Neither calculated nor measured, every value below is a machine-learned model's estimate of what the named method would find. Some random noise has been added.

In the case of a pair of adjacent defects in 1L MoS$_{2}$ comprising an extra vanadium atom on the monolayer and one antimony atom in place of a host S atom, the neutral complex binding energy from estimated HSE06 is 1.1 eV.
Using estimated HSE06, we find that the pairing energy (neutral pair from neutral constituents, positive means attraction) for the Nb-vacancy pair (Nb_i–v_O) in cubic In2O3 is about 0.6 eV.
At the estimated HSE06 level, the pairing energy for neutral pair from neutral constituents (energy released on pairing) for a pair made of H substituting for O and an O interstitial in rutile O2Ti is 4.10 eV.
Here the pairing energy (positive means attraction) for neutral pair from neutral constituents for the (V_Cd–Al_Cd) defect complex in zincblende cadmium telluride (No. 216) is given by estimated HSE06 as 1.6 eV.
What does estimated HSE06 give for the binding energy (positive if they attract) (between neutral defects) of the Nb–vacancy complex (Nb_i–V_N) in c-boron nitride? about 7.6 eV.
System: an interstitial Pd atom complexed with substitutional H on the As site (Pd_i–H_As) in gallium arsenide; functional: estimated HSE06; binding energy (positive if they attract) (between neutral defects): 2.46 eV.
The estimated HSE06 value of the binding energy (isolated defects minus complex) for neutral defects for a pair made of a carbon dopant on an oxygen site and a rhenium dopant on a scandium site in C-type Sc₂O₃ is 3.31 eV.
Within the estimated HSE06 approximation, the binding energy (positive if they attract) (between neutral defects) for a vacancy on the N sublattice complexed with substitutional Pd on the Ga site (VN–PdGa) in wurtzite GaN (P63mc, no. 186) takes the value 2.9 eV.
Note on the (Si_Hf–Coᵢ) defect complex in hafnium oxide (Pca2₁): association energy for neutral defects (positive if bound) with estimated HSE06 is 2.8 eV.
For reference, the estimated HSE06 binding energy (positive if they attract) (between neutral defects) for F_O–P_O in bixbyite In2O3 (Ia-3, no. 206) is about 0.97 eV.
The estimated HSE06 data give the binding energy (positive means attraction) for neutral defects for the (C_Si + Al_i) complex in zircon-type hafnium silicate as 2.2 eV.
